Surrogate-model predictions

crystal; method; remark; work of separation [J/m²]
Pm-3m cobalt aluminide (110) covered by Cmcm Pd3S(110); ML-r2SCAN+rVV10; -; 3.12
Pnnm iron diarsenide (010) covered by R-3m strontium nitride bromide (0001); ML-r2SCAN+rVV10; -; 0.39
Y(0001) on Si-ended W5Si3(110) (W5Si3 structure); ML-r2SCAN+rVV10; this method has passed no lab check, and failed one on pairs that react; 3.09
interface between aluminum(001) and calcium stannate (001); ML-r2SCAN+rVV10; this method failed a lab check: a work of adhesion's change between two substrates; 2.5
Pnma platinum silicide (100) covered by P-6m2 tantalum nitride (10-10); ML-r2SCAN+rVV10; -; 1.9
P63/mmc titanium silicon carbide (0001) covered by Fd-3m LaRh2(111); ML-r2SCAN+rVV10; -; 3.95
Fd-3m LaNi2(110) covered by Cmcm YGe(010); ML-r2SCAN+rVV10; -; 2.46
Pm-3m YPd3(110) covered by Fm-3m aluminum(110); ML-r2SCAN+rVV10; -; 4.33
Pm-3m VIr3(100) covered by I4/mmm indium(101); ML-r2SCAN+rVV10; -; 3.62
P6/mmm CoSn(10-10) covered by Pm-3m YZn(111); ML-r2SCAN+rVV10; -; 3.07
Pca21 hafnium oxide (110) covered by Pm-3m TmAu(100); ML-r2SCAN+rVV10; this method failed a lab check: work of separation; 2.24
P4/mbm potassium tetrafluoroaluminate (001) covered by Fd-3m LaNi2(100); ML-r2SCAN+rVV10; this method failed a lab check: work of separation; 0.82
Cmcm indium(I) bromide (110) covered by P63/mmc technetium(0001); ML-r2SCAN+rVV10; this method failed a lab check: work of separation; 1.27
P63/mcm Zr5Si3(10-10) covered by Fd-3m YPt2(100); ML-r2SCAN+rVV10; -; 3.41
Fm-3m cobalt disilicide (110) covered by P4/mmm TaRu(110); ML-r2SCAN+rVV10; -; 4.4
Ibam Ba2ZnAs2(010) covered by Fm-3m aluminum(110); ML-r2SCAN+rVV10; this method failed a lab check: work of separation; 0.85